ML estimates for known or invented materials (not simulated directly):

| formula | method | E_c − E_F at the interface [eV] |
|---|---|---|
| Pd(001)/Li₂O(111) (antifluorite structure) interface | ML-r²SCAN+rVV10 with HSE06 band edges | 4.75 |
| RuAl(110)/Sr₂TiO₄(001) (K2NiF4 structure) interface | ML-r²SCAN+rVV10 with HSE06 band edges | 0.45 |
| Re(0001)/ZnTiO₃(101̄4) (ilmenite structure) interface | ML-r²SCAN+rVV10 with HSE06 band edges | 1.37 |
| Rh(111) on MgO(001) (rock salt structure) | ML-r²SCAN+rVV10 with HSE06 band edges | 3.89 |
| Cu3Au(111) on Y2SiO5(−111) (X2 oxyorthosilicate structure) | ML-r²SCAN+rVV10 with HSE06 band edges | 3.21 |
| TiN(001) on SnO2-ended BaSnO3(001) (cubic perovskite structure) | ML-r²SCAN+rVV10 with HSE06 band edges | -0.70 |
| Sr(001)/YTaO₄(010) (M′-fergusonite structure) interface | ML-r²SCAN+rVV10 with HSE06 band edges | 0.57 |
| Al(001)/SrF₂(110) (fluorite structure) interface | ML-r²SCAN+rVV10 with HSE06 band edges | 2.89 |
| Tl(0001)/Ca-terminated CaTiO₃(010) (orthorhombic perovskite structure) interface | ML-r²SCAN+rVV10 with HSE06 band edges | 1.15 |
| CoAl(110)/SiO₂(101) (α-cristobalite structure) interface | ML-r²SCAN+rVV10 with HSE06 band edges | 3.92 |
| Re(0001)/CeO₂(110) (fluorite structure) interface | ML-r²SCAN+rVV10 with HSE06 band edges | 0.71 |
| Sn(100)/Li₂SiO₃(100) (lithium metasilicate structure) interface | ML-r²SCAN+rVV10 with HSE06 band edges | 3.72 |
| Rh(001) on K-ended KMgF3(001) (cubic perovskite structure) | ML-r²SCAN+rVV10 with HSE06 band edges | 5.71 |
| Re(0001)/LaAlO₃(112̄0) (rhombohedral perovskite structure) interface | ML-r²SCAN+rVV10 with HSE06 band edges | 1.56 |
| Sn(100) on LaScO3(001) (orthorhombic perovskite structure) | ML-r²SCAN+rVV10 with HSE06 band edges | 2.28 |
| Rh(001)/ZnTiO₃(0001) (ilmenite structure) interface | ML-r²SCAN+rVV10 with HSE06 band edges | 2.08 |